Q: What does ML-DFT-r2SCAN give for the germanium–platinum anti-site defect pair in PtLa$_{2}$Ge$_{3}$ (space group P-3m1) (charge: 0)?
A: The energy to exchange two nearby atoms is 0.77 eV.

Q: What does ML-DFT-r2SCAN give for the aluminum–gold anti-site defect pair in AlZn$_{5}$Au$_{4}$ (space group C2/m) (charge: 0)?
A: The energy to exchange two nearby atoms is 0.35 eV.

Task: estimate the ML-DFT-r2SCAN result for Ge and Ga on each other's sites in Y3Ga6Ge2 (space group Im-3m) (charge: 0).
Answer: energy to exchange two nearby atoms 0.39 eV

Task: estimate the ML-r2SCAN+U result for the gadolinium–selenium anti-site defect pair in Gd$_{2}$Se$_{2}$O$_{7}$ (space group I4$_{1}$/a) (charge: 0).
Answer: energy to exchange two nearby atoms 3.20 eV

Q: What does ML-DFT-r2SCAN give for the carbon–osmium anti-site defect pair in OsC (space group P-6m2) (charge: 0)?
A: The energy to exchange two nearby atoms is 11.07 eV.

Q: What does ML-DFT-r2SCAN give for the chromium–silicon anti-site defect pair in A15 trichromium silicide (charge: 0)?
A: The energy to exchange two nearby atoms is 2.80 eV.

Task: estimate the ML-DFT-r2SCAN result for Ag and Pt on each other's sites in Pt7Ag (space group Fm-3m) (charge: 0).
Answer: energy to exchange two nearby atoms 0.02 eV

Q: What does ML-DFT-r2SCAN give for the germanium–titanium anti-site defect pair in Ti$_{5}$Ge$_{3}$ (space group I4/mcm) (charge: 0)?
A: The energy to exchange two nearby atoms is 3.10 eV.

Q: What does ML-DFT-r2SCAN give for the titanium–carbon anti-site defect pair in In$_{2}$Ti$_{6}$C (space group Fm-3m) (charge: 0)?
A: The energy to exchange two nearby atoms is 5.12 eV.

Q: What does ML-DFT-r2SCAN give for the silver–vanadium anti-site defect pair in V$_{4}$Ag$_{3}$Te$_{8}$ (space group Cm) (charge: 0)?
A: The energy to exchange two nearby atoms is 0.81 eV.

Task: estimate the ML-r2SCAN+rVV10 result for the bismuth–sulfur anti-site defect pair in bismuth(III) sulfide (space group Pnma) (charge: 0).
Answer: energy to exchange two nearby atoms 3.03 eV

Q: What does ML-DFT-r2SCAN give for the iridium–lanthanum anti-site defect pair in IrLa$_{3}$C$_{4}$ (space group Immm) (charge: 0)?
A: The energy to exchange two nearby atoms is 5.54 eV.

Q: What does ML-r2SCAN+rVV10 give for the magnesium–zinc anti-site defect pair in ZnMgSe$_{2}$ (space group Pmn2$_{1}$) (charge: 0)?
A: The energy to exchange two nearby atoms is -0.06 eV.

Task: estimate the ML-DFT-r2SCAN result for the palladium–selenium anti-site defect pair in Pd$_{5}$SbSe$_{2}$ (space group I4/mmm) (charge: 0).
Answer: energy to exchange two nearby atoms 1.80 eV

Task: estimate the ML-DFT-r2SCAN result for the scandium–erbium anti-site defect pair in ErSc$_{7}$N$_{8}$ (space group Fm-3m) (charge: 0).
Answer: energy to exchange two nearby atoms -0.06 eV

Task: estimate the ML-DFT-r2SCAN result for the cadmium–vanadium anti-site defect pair in Cd$_{6}$V$_{3}$Sr$_{2}$As$_{3}$O$_{25}$ (space group C2) (charge: 0).
Answer: energy to exchange two nearby atoms 2.92 eV

Q: What does ML-DFT-r2SCAN give for the niobium–carbon anti-site defect pair in Nb$_{4}$CN$_{2}$ (space group P2/m) (charge: 0)?
A: The energy to exchange two nearby atoms is 8.34 eV.

Q: What does ML-DFT-r2SCAN give for the scandium–tin anti-site defect pair in Sn$_{2}$Sc$_{2}$O$_{7}$ (space group P-43m) (charge: 0)?
A: The energy to exchange two nearby atoms is 0.97 eV.

Q: What does ML-r2SCAN+rVV10 give for the neodymium–promethium anti-site defect pair in NdPm$_{2}$Fr$_{3}$Te$_{6}$ (space group C2/m) (charge: 0)?
A: The energy to exchange two nearby atoms is -0.04 eV.

Q: What does ML-DFT-r2SCAN give for the arsenic–sulfur anti-site defect pair in OAsS (space group Immm) (charge: 0)?
A: The energy to exchange two nearby atoms is 1.76 eV.

Task: estimate the ML-DFT-r2SCAN result for the gallium–titanium anti-site defect pair in Ti$_{2}$Ga$_{17}$ (space group P4/mmm) (charge: 0).
Answer: energy to exchange two nearby atoms 1.20 eV

Task: estimate the ML-DFT-r2SCAN result for C and H on each other's sites in C9H16O4 (space group P-1) (charge: 0).
Answer: energy to exchange two nearby atoms 1.24 eV

Task: estimate the ML-DFT-r2SCAN result for the magnesium–arsenic anti-site defect pair in Mg$_{2}$VZn$_{3}$AsIr$_{3}$ (space group R3m) (charge: 0).
Answer: energy to exchange two nearby atoms 0.39 eV

Q: What does ML-DFT-r2SCAN give for the gallium–lithium anti-site defect pair in GaLiC$_{4}$N$_{4}$ (space group P-43m) (charge: 0)?
A: The energy to exchange two nearby atoms is 3.37 eV.

Q: What does ML-DFT-r2SCAN give for the thallium–phosphorus anti-site defect pair in CaTlP$_{3}$O$_{9}$ (space group P-6c2) (charge: 0)?
A: The energy to exchange two nearby atoms is 4.22 eV.

Task: estimate the ML-r2SCAN+U result for the calcium–sodium anti-site defect pair in UCaNa$_{2}$F$_{8}$ (space group I-4m2) (charge: 0).
Answer: energy to exchange two nearby atoms -0.07 eV

Task: estimate the ML-DFT-r2SCAN result for the yttrium–iridium anti-site defect pair in Pt$_{2}$IrMg$_{3}$Y$_{3}$ (space group P-62m) (charge: 0).
Answer: energy to exchange two nearby atoms 3.03 eV

Q: What does ML-DFT-r2SCAN give for the silver–mercury anti-site defect pair in HfHgAg$_{2}$S$_{4}$ (space group Pc) (charge: 0)?
A: The energy to exchange two nearby atoms is 0.14 eV.

Task: estimate the ML-DFT-r2SCAN result for the niobium–palladium anti-site defect pair in PdNbOSe (space group P1) (charge: 0).
Answer: energy to exchange two nearby atoms 3.98 eV

Task: estimate the ML-DFT-r2SCAN result for the barium–hafnium anti-site defect pair in Hf$_{2}$Ba$_{5}$N$_{6}$ (space group P-1) (charge: 0).
Answer: energy to exchange two nearby atoms 2.51 eV

Task: estimate the ML-DFT-r2SCAN result for the potassium–vanadium anti-site defect pair in potassium pyrovanadate (space group P2$_{1}$2$_{1}$2$_{1}$) (charge: 0).
Answer: energy to exchange two nearby atoms 4.36 eV

Q: What does ML-DFT-r2SCAN give for the germanium–selenium anti-site defect pair in Sc$_{2}$GeSe (space group P6$_{3}$/mmc) (charge: 0)?
A: The energy to exchange two nearby atoms is 0.77 eV.